1. HfNbRuSn3 (110) surface (space group F-43m): ML-r2SCAN workfunction 4.33 eV
2. Sc13Sn2 (101) surface (space group P-1): ML-r2SCAN workfunction 3.35 eV